Calculated results with some random noise added

According to approximate HSE06 hybrid DFT, the Ge_Si–Mg_Si pair in quartz (silica) (space group P3221) has a complex binding energy (positive if bound) for (Ge_Si–Mg_Si)⁻² from Ge_Si⁰ + Mg_Si⁻² of 0.65 eV.

According to approximate HSE06 hybrid DFT, the Al_Hf–F_i pair in monoclinic hafnium oxide (remark: Al_Hf–F_i(0) can rearrange into a lower defect; Al_Hf–F_i can rearrange into a lower defect; the host may rearrange around F_i(0); F_i can rearrange into a lower defect) has a complex binding energy (positive if bound) for (Al_Hf–F_i)⁰ from Al_Hf⁰ + F_i⁰ of 2.42 eV.